Surrogate-model predictions

crystal	functional	remark	work of separation [J/m^2]
cubic CsBr (110) on top of orthorhombic BaZnF4 (010)	estimated r2SCAN+rVV10	-	0.57
trigonal Mg3Nb6O11 (11-20) on top of cubic pyrochlore Ca2Ta2O7 (110)	estimated r2SCAN+rVV10	-	1.81
tetragonal SrAu2O4 (112) on top of hexagonal CdSe (10-10)	estimated r2SCAN+rVV10	-	1.08
monoclinic HgCdO2 (11-1) on top of cubic RbBr (100)	estimated r2SCAN+rVV10	-	0.44
Ru(0001) on GeO2(101) (rutile structure)	estimated r2SCAN+rVV10	this method failed a lab check: a work of adhesion's change between two substrates	2.09
R-3m KErTe2(10-14) on P-4m2 CdZnTe2(100) [zincblende (110)]	estimated r2SCAN+rVV10	-	0.45
C2/m HgCdO2(11-1) on I4/mmm Sr4P2O(001)	estimated r2SCAN+rVV10	-	1.37
bct In (001) on top of D03-ordered Fe3Al (100)	estimated r2SCAN+rVV10	-	2.34